Ti₅NbC₅ (P4/nmm, #129) by ML-r²SCAN => room-temperature resistivity 31.4 μΩ·cm
WNi₅Pt₆ (Immm, #71) by ML-PBEsol => room-temperature resistivity 27.1 μΩ·cm
Pd₃CuZn₆ (P2₁/m, #11) by ML-PBEsol + SOC => room-temperature resistivity 8.9 μΩ·cm
Hf₃Ir (Immm, #71) by ML-PBEsol + SOC => room-temperature resistivity 49 μΩ·cm